# Approximate values from a learned model for known or invented materials (not first-principles results)

ML-r²SCAN+rVV10 with HSE06 band edges predicts that monolayer ZrSe2 on Bi(0001) (remark: this method failed a lab check) has an electron barrier of 0.20 eV.

ML-r²SCAN+rVV10 with HSE06 band edges predicts that the Ni(100)/single-layer GeSe contact (remark: this method failed a lab check) has an electron barrier of 0.80 eV.

ML-r²SCAN+rVV10 with HSE06 band edges gives the Ta$_2$Se/single-layer Sb$_2$Te$_3$ contact (remark: this method failed a lab check) an electron barrier of -0.25 eV.

ML-r²SCAN+rVV10 with HSE06 band edges gives the TaS$_2$/single-layer MoSi$_2$N$_4$ contact (remark: this method failed a lab check) an electron barrier of 1.99 eV.

ML-r²SCAN+rVV10 with HSE06 band edges predicts that monolayer WS2 on Cu(111) (remark: this method failed a lab check) has an electron barrier of 0.56 eV.

ML-r²SCAN+rVV10 with HSE06 band edges predicts that the VTe$_2$/single-layer MoSi$_2$N$_4$ contact (remark: this method failed a lab check) has an electron barrier of 1.12 eV.

ML-r²SCAN+rVV10 with HSE06 band edges predicts that the Ta$_2$Se/single-layer Bi$_2$Te$_3$ contact (remark: this method failed a lab check) has an electron barrier of -0.73 eV.

ML-r²SCAN+rVV10 with HSE06 band edges predicts that the Ta(111)/single-layer BiOBr contact (remark: this method failed a lab check) has an electron barrier of -0.71 eV.

ML-r²SCAN+rVV10 with HSE06 band edges gives monolayer phosphorene on Pt(100) (remark: this method failed a lab check) an electron barrier of 0.28 eV.

ML-r²SCAN+rVV10 with HSE06 band edges predicts that monolayer WSi2N4 on Sn(101) (remark: this method failed a lab check) has an electron barrier of 1.09 eV.

ML-r²SCAN+rVV10 with HSE06 band edges predicts that the NbS$_2$/single-layer MoSe$_2$ contact (remark: this method failed a lab check) has an electron barrier of 1.76 eV.

ML-r²SCAN+rVV10 with HSE06 band edges predicts that the Al(100)/single-layer TiS$_3$ contact (remark: this method failed a lab check) has an electron barrier of 0.10 eV.

ML-r²SCAN+rVV10 with HSE06 band edges predicts that the PtTe$_2$/single-layer GeS contact (remark: this method failed a lab check) has an electron barrier of 1.18 eV.

ML-r²SCAN+rVV10 with HSE06 band edges gives the Tl(10-10)/single-layer MoSe$_2$ contact (remark: this method failed a lab check) an electron barrier of 0.39 eV.

ML-r²SCAN+rVV10 with HSE06 band edges gives monolayer MoTe2 on Ni(110) (remark: this method failed a lab check) an electron barrier of 0.68 eV.

ML-r²SCAN+rVV10 with HSE06 band edges gives monolayer SnS2 on Pd(110) (remark: this method failed a lab check) an electron barrier of 0.39 eV.

ML-r²SCAN+rVV10 with HSE06 band edges predicts that the Nb(100)/single-layer GaTe contact (remark: this method failed a lab check) has an electron barrier of 1.19 eV.

ML-r²SCAN+rVV10 with HSE06 band edges gives the Ta(110)/single-layer WS$_2$ contact (remark: this method failed a lab check) an electron barrier of 0.84 eV.

ML-r²SCAN+rVV10 with HSE06 band edges predicts that the TaSe$_2$/single-layer SnS$_2$ contact (remark: this method failed a lab check) has an electron barrier of 0.65 eV.

ML-r²SCAN+rVV10 with HSE06 band edges gives the Td-WTe$_2$/single-layer SnS contact (remark: this method failed a lab check) an electron barrier of 1.59 eV.

ML-r²SCAN+rVV10 with HSE06 band edges gives the Pd(110)/single-layer Bi$_2$Se$_3$ contact (remark: this method failed a lab check) an electron barrier of -0.43 eV.

ML-r²SCAN+rVV10 with HSE06 band edges gives the TiC(100)/single-layer MoSi$_2$N$_4$ contact (remark: this method failed a lab check) an electron barrier of 0.77 eV.

ML-r²SCAN+rVV10 with HSE06 band edges gives the Os(0001)/single-layer WSi$_2$N$_4$ contact (remark: this method failed a lab check) an electron barrier of 1.63 eV.

ML-r²SCAN+rVV10 with HSE06 band edges gives the ZrSiS/single-layer HfSe$_2$ contact (remark: this method failed a lab check) an electron barrier of 0.28 eV.

ML-r²SCAN+rVV10 with HSE06 band edges gives the Pt(111)/single-layer SnS$_2$ contact (remark: this method failed a lab check) an electron barrier of 0.33 eV.

ML-r²SCAN+rVV10 with HSE06 band edges predicts that the Ni(100)/single-layer α-In$_2$Se$_3$ (tetrahedral In down) contact (remark: this method failed a lab check) has an electron barrier of 0.23 eV.

ML-r²SCAN+rVV10 with HSE06 band edges gives monolayer TiS3 on Pt(110) (remark: this method failed a lab check) an electron barrier of 0.23 eV.

ML-r²SCAN+rVV10 with HSE06 band edges predicts that monolayer Sb2Te3 on Zn(0001) (remark: this method failed a lab check) has an electron barrier of -0.18 eV.

ML-r²SCAN+rVV10 with HSE06 band edges predicts that the CuZn(110)/single-layer Sb$_2$Te$_3$ contact (remark: this method failed a lab check) has an electron barrier of -0.29 eV.

ML-r²SCAN+rVV10 with HSE06 band edges predicts that the Tl(10-10)/single-layer ZrNCl contact (remark: this method failed a lab check) has an electron barrier of 0.13 eV.

ML-r²SCAN+rVV10 with HSE06 band edges predicts that monolayer SnS on Bi(01-12) (remark: this method failed a lab check) has an electron barrier of 1.01 eV.

ML-r²SCAN+rVV10 with HSE06 band edges gives the Pb(110)/single-layer ZrSe$_3$ contact (remark: this method failed a lab check) an electron barrier of 0.38 eV.